Estimates, from a fitted model

Columns: ML-estimated band-gap energy [eV]; ML-estimated Young's modulus [GPa]; ML-estimated thermal conductivity [W/(m K)]; ML-estimated formation enthalpy [eV/atom]; ML-estimated compression modulus [GPa]
In1 K1 S4 Si1 [P2₁, #4], 3.4 29.9 1.18 -1.05 21.7
Li2In2Ge0.97Sn0.03S6, 3.4 45.2 2.42 -0.92 33.1
Gd1 I1 O3 Te1, 3.5 53 1.43 -2.14 45.7
AlGeBS4, 2.8 52 1.93 -0.75 30.9
V₂Te₀.₄S₁.₆O₇F₂, 2.1 62 1.96 -1.97 32.3
Cr₀.₂Fe₃.₈O₅, 0.9 151 4.52 -1.64 173
Al₀.₀₅Ga₀.₉₅P, 2.3 134 36.1 -0.53 86
Zn0.96Ca0.04O, 3.3 108 14.6 -1.85 136
Na₂.₇H₀.₃WClO₄, 5.0 43.3 1.58 -2.17 34.7
Cs₀.₆Rb₁.₄CdSnTe₄, 1.4 21.6 0.480 -0.74 14.9
TiBr₀.₀₅Cl₀.₉₅O, 2.0 61 3.96 -2.66 30.9
ClLi3O4W, 5.2 58 2.14 -2.32 40.5
Al1 Li1 Sn1 Te4, 1.1 30.0 1.49 -0.55 22.0
Ba1 Gd2 O5 Sr1, 4.8 138 1.27 -3.45 104
AgHgOCl, 2.3 23.5 0.93 -0.53 43.9
Zn₂Zr₀.₉₉Ti₀.₀₁O₄, 4.2 170 3.71 -2.66 161